Learned estimates of DFT results for possibly hypothetical materials (not first-principles results):

| Compound | Space group | System | Theory | Heat of solution from its element [eV] |
|---|---|---|---|---|
| zirconium (Zr) | No. 191 | Ti at infinite dilution | ML-r²SCAN | 0.26 |
| metallic silver (Ag) | No. 225 | Zr at infinite dilution | ML-r²SCAN | 0.39 |